Properties predicted by machine learning for possibly hypothetical materials (not first-principles results):

Bi₂In₄S₉(001)/Ni₂In₃(0001) / ML-r²SCAN+rVV10 (remark: this method failed a lab check) / interfacial work of separation 1.1 J/m2
Li₂S(110)/BAs(110) / ML-r²SCAN+rVV10 (remark: this method failed a lab check) / interfacial work of separation 0.8 J/m2
Cu(111)/SrZnF₄(001) / ML-r²SCAN+rVV10 (remark: this method failed a lab check) / interfacial work of separation 0.5 J/m2
Pm-3m NdZn(110) on P63/mmc SrIn2P2(0001) / ML-r²SCAN+rVV10 (remark: this method failed a lab check) / interfacial work of separation 2.1 J/m2
TaC(100)/CuAlTe₂(110) / ML-r²SCAN+rVV10 (remark: this method failed a lab check) / interfacial work of separation 0.8 J/m2
Fd-3m Gd2Ti2O7(110) on Fm-3m Cs2ZrCl6(110) / ML-r²SCAN+rVV10 (remark: this method failed a lab check) / interfacial work of separation 0.4 J/m2
I4/mcm RbN3(100) on Fd-3m Ge(100) / ML-r²SCAN+rVV10 (remark: this method failed a lab check) / interfacial work of separation 0.5 J/m2
NaCl(100)/LaInO₃(110) / ML-r²SCAN+rVV10 (remark: this method failed a lab check) / interfacial work of separation 0.6 J/m2